Output of a DFT surrogate for real and hypothetical materials (not simulated directly).

When glassy Si25.7Al13.3O40.3N20.7 is calculated with ML-r²SCAN with HSE06's shift (remark: a learned potential made the glass; this method failed a lab check), the real part of the refractive index at 633 nm is 1.728.
When MgCr8Fe4Mo6 [Cmmm] is calculated with ML-r²SCAN, the interband ε_2 at 0.75 eV is 53.
We ran ML-r²SCAN+U on Bi4CoO18Sb2Sn3 [P-31c, No. 163] and found that its mean atomic volume is 13.3 Å³/atom.
When Ta2N (tantalum heminitride) [P63/mmc, No. 194] is calculated with ML-r²SCAN, the interconnect figure of merit ρλ is 10.4 ×10⁻¹⁶ Ω m².
When O14Rb2Se3Te2 [P-1, No. 2] is calculated with ML-r²SCAN, the mean longitudinal optical phonon energy is 37.3 meV.
When NaMo2O5 [P-1] is calculated with ML-r²SCAN, the current spin polarisation P is 27 %.
When MgMnP2S6 [C2, No. 5] is calculated with ML-r²SCAN+rVV10, the longitudinal sound velocity is 4.88 km s⁻¹.
We ran ML-r²SCAN on BaMgO6PrRu [F-43m, No. 216] (remark: 4f moments left out) and found that its highest magnetic moment on any atom is 1.46 Bohr magnetons.
We ran ML-r²SCAN+U on F5GaNi [C2, No. 5] and found that its splitting between the top valence band and the next same-spin band is 0.040 eV.
We ran ML-r²SCAN+rVV10 on the In2Mg3(01-11) surface [P-3m1, No. 164] and found that its directionally averaged tensile surface stress is 0.95 N/m.
When YSnPd2 [P4/mmm] is calculated with ML-r²SCAN, the CIE L* is 78.5.
When YSc2SbPt17 [R-3m] is calculated with ML-r²SCAN, the product of resistivity and electron mean free path along the most favourable axis is 13.7 ×10⁻¹⁶ Ω m².